Q: What does ML-r2SCAN give for Cd6SbTe4AsS4 in P-1, No. 2?
A: The electron effective mass m* is 0.42 m_e.